## cubic Al2Be2O7 [Fd-3m]
ML-r2SCAN+U results
electron effective mass: 1.32 m_e

## SrY17Ga5GeO36 [Cm]
ML-r2SCAN results
shear modulus: 61 GPa